Approximate values from a learned model for materials that may not exist.

compound, method, remark, predicted Tauc optical gap [eV]
melt-quenched amorphous In–Te (8 at.% In and 92 at.% Te), ML-r²SCAN with HSE06's shift, a learned potential made the glass; this method failed a lab check, 0.5
melt-quenched amorphous zinc lanthanum oxide (La/(Zn+La) = 0.38), ML-r²SCAN with HSE06's shift, a learned potential made the glass; this method failed a lab check, 3.5
"melt-quenched amorphous Si–P–Te–Se (41 at.% Si, 21 at.% P, 23 at.% Te and 15 at.% Se)", ML-r²SCAN with HSE06's shift, a learned potential made the glass; this method failed a lab check, 1.3
amorphous Hf85Al7Mg8 oxynitride with 40% N, ML-r²SCAN with HSE06's shift, a learned potential made the glass; this method failed a lab check, 3.5
"melt-quenched amorphous aluminum niobium tellurium oxide (Nb/(Al+Nb+Te) = 0.33, Te/(Al+Nb+Te) = 0.25)", ML-r²SCAN with HSE06's shift, a learned potential made the glass; this method failed a lab check, 4.1
"melt-quenched amorphous CaSiPAlON (15 at.% Ca, 13.4 at.% Si, 9.3 at.% P, 2.8 at.% Al, 39.2 at.% O and 20.2 at.% N)", ML-r²SCAN with HSE06's shift, a learned potential made the glass; this method failed a lab check, 5.3
"melt-quenched amorphous SiBaBON (34.8 at.% Si, 2 at.% Ba, 2.3 at.% B, 32.9 at.% O and 28 at.% N)", ML-r²SCAN with HSE06's shift, a learned potential made the glass; this method failed a lab check, 5.1
"melt-quenched amorphous aluminum boron zirconium hafnium oxide (B/(Al+B+Zr+Hf) = 0.23, Zr/(Al+B+Zr+Hf) = 0.22, Hf/(Al+B+Zr+Hf) = 0.05)", ML-r²SCAN with HSE06's shift, a learned potential made the glass; this method failed a lab check, 5.6